Please note that all values here are machine-learned estimates of the indicated method's results, not actual calculations or measurements. Some random noise has been added.

What does ML-estimated HSE06 give for the neutral complex binding energy of the Bi-on-Al substitution adjacent to Mn substituting for Al in wurtzite AlN? about 0.9 eV.
With exchange and correlation described by ML-estimated r2SCAN, the segregation energy for the P-on-Si substitution placed at the V3Si-on-SiGe(001) interface (remark: an idealized interface) is -2.12 eV.
We consider an interstitial Ru atom next to substitutional La on the Al site in zinc-blende AlAs, for which the ML-estimated HSE06 neutral binding energy (referenced to the two isolated neutral defects, positive if pairing is favoured) is about 0.32 eV.
The pair binding energy (neutral charge states, negative if unbound) for a single Li interstitial in the first coordination shell of Si occupying one O site in Y2O3 (Ia-3), according to ML-estimated HSE06, is about 2.89 eV.
For the interfacial work of separation for the Sn(100)/ZrSiO4(101) (zircon structure) junction incorporating an amount of O equivalent to 0.65 ML (remark: this method failed a lab check: a work of adhesion's change between two substrates), the ML-estimated r2SCAN+rVV10 value is 1.50 J/m².
The work of separation (relaxed, with the impurity staying on whichever surface gives the lower energy) for a film of Au(001) on B-ended NbB2(0001) (aluminium diboride structure) with B at an areal density of 8.0 nm^-2 at the interface (remark: not checked against measurements), according to ML-estimated r2SCAN, is 1.4 J/m2.
Method: ML-estimated r2SCAN; property: relaxed interfacial work of separation; structure: W(110) deposited over 0.32 ML of Cl on baddeleyite-type HfO2(001) (remark: not checked against measurements); value: 0.1 J/m2.
In the case of the HfRu (relaxed from COD 1538250)/Si(110) interface with the S_i defect (remark: an idealized interface), the segregation energy (energy change on moving the dopant from inside the semiconductor to its most stable interface site) from ML-estimated r2SCAN is about -3.27 eV.
The ML-estimated HSE06 pair binding energy (energy of the isolated neutral defects minus that of the neutral pair) for a pair of adjacent defects in β-Ga2O3 comprising Sc on the Ga sublattice and a single Bi atom replacing O is about -0.60 eV.
The predicted relaxed work of separation for Sb(0001) on NiGe(011) (MnP structure) with C at a coverage of 0.78 ML trapped beneath the film (remark: not checked against measurements), using ML-estimated r2SCAN, is about 0.1 J/m2.
Method: ML-estimated r2SCAN+rVV10; property: work of separation; structure: CoAl(110) on WSi-ended W5Si3-type W5Si3(110) with 2.2e14 atoms/cm² of N between them (remark: this method has passed no lab check, and failed one on pairs that react); value: 3.36 J/m².
We report the ML-estimated HSE06 association energy (energy released on pairing, with all species neutral) for substitutional Fe with a substitutional N atom as its nearest neighbour in Ge (Fd-3m) as 1.6 eV.
Checked the ML-estimated r2SCAN segregation energy (final minus initial energy as the dopant leaves the semiconductor interior for the best interface site) for one Al atom in an interstitial position at the Si(111) face beneath a layer of Hf5Ge3 (Mn5Si3 type) (remark: an idealized interface) and got -2.6 eV.
Property: work of separation after relaxation; system: the Cu(111)/corundum-type In2O3(01-12) junction incorporating 3/4 ML of F (remark: not checked against measurements); ML-estimated r2SCAN value: 0.7 J/m².
With ML-estimated r2SCAN, the relaxed film-substrate work of separation for the interface between Cu(111) and Sc-ended aluminium diboride-type ScB2(0001) containing 10.4 N atoms per square nanometre (remark: not checked against measurements) is 2.9 J/m2.
This section concerns a single Bi atom replacing Si with a substitutional Hf atom as its nearest neighbour in Si (Fd-3m), whose neutral binding energy (referenced to the two isolated neutral defects, positive if pairing is favoured) in ML-estimated HSE06 is 1.1 eV.
